ML-r2SCAN+rVV10 shifted to the HSE06 gap gives Cs2TcBrCl5 (I4mm) a refractive index at 589 nm of 1.97.

ML-r2SCAN shifted to the HSE06 gap gives Pb2(PO4)At (P21/c) a refractive index at 589 nm of 2.30.

ML-r2SCAN+rVV10 shifted to the HSE06 gap gives C5H4Cl2Cu3O3 (P21/m) a refractive index at 589 nm of 1.98.

ML-r2SCAN+rVV10 shifted to the HSE06 gap predicts that Li3NaNp2Se6 (C2/m) has a refractive index at 589 nm of 2.83.

ML-r2SCAN+U shifted to the HSE06 gap predicts that MgCr2(SeO3)4 (P1) has a refractive index at 589 nm of 1.95.

ML-r2SCAN shifted to the HSE06 gap gives Ca5Ga5Mo2C3N8 (P-1) a refractive index at 589 nm of 2.78.

ML-r2SCAN+rVV10 shifted to the HSE06 gap gives Rb2K5O2I3 (I4/mmm) a refractive index at 589 nm of 1.76.

ML-r2SCAN+U shifted to the HSE06 gap gives Tl2CoCrF6 (P-1) a refractive index at 589 nm of 1.81.

ML-r2SCAN+U shifted to the HSE06 gap gives Ca2NiBiO6 (C2/m) a refractive index at 589 nm of 3.02.

ML-r2SCAN+rVV10 shifted to the HSE06 gap predicts that MgSe (Pmmn) has a refractive index at 589 nm of 2.14.

ML-r2SCAN+rVV10 shifted to the HSE06 gap gives Cs2KLaAs2 (Ibam) a refractive index at 589 nm of 3.00.

an ML model of an independent-particle absorption spectrum (r2SCAN, shifted to HSE06's gap) gives Cd3Cu6Ge3Se8S4 (R32) a refractive index at 589 nm of 3.20.

ML-r2SCAN+rVV10 shifted to the HSE06 gap gives Sr6Pr2Br12O3 (R-3m) a refractive index at 589 nm of 1.89.

ML-r2SCAN shifted to the HSE06 gap gives Gd6Si4S17 (P-1) a refractive index at 589 nm of 2.54.

ML-r2SCAN+rVV10 shifted to the HSE06 gap gives CsLi2SbSe4 (I-42m) a refractive index at 589 nm of 2.41.

ML-r2SCAN+rVV10 shifted to the HSE06 gap gives InGe3PS6O4 (C2/m) a refractive index at 589 nm of 2.14.

ML-r2SCAN shifted to the HSE06 gap + SOC gives Ba3SrMg16F40 (R3) a refractive index at 589 nm of 1.45.

ML-r2SCAN shifted to the HSE06 gap gives Na2Zn(CO3)2 (R-3) a refractive index at 589 nm of 1.64.

ML-r2SCAN+U shifted to the HSE06 gap gives NiFe5(LaTe4)6 (P1) a refractive index at 589 nm of 3.65.

ML-r2SCAN shifted to the HSE06 gap predicts that ordered Sr0.5Ca0.5O (Pnma) has a refractive index at 589 nm of 1.87.

ML-r2SCAN+rVV10 shifted to the HSE06 gap predicts that CsKLa2Te2Se2 (P-1) has a refractive index at 589 nm of 2.54.

ML-r2SCAN+rVV10 shifted to the HSE06 gap predicts that MgZrSnO4 (C2/m) has a refractive index at 589 nm of 2.26.

ML-r2SCAN+rVV10 shifted to the HSE06 gap predicts that C8H10Cl2ScN4O2 (C2/c) has a refractive index at 589 nm of 1.80.

ML-r2SCAN+rVV10 shifted to the HSE06 gap gives Rb2PuI4Br2 (C2/m) a refractive index at 589 nm of 2.15.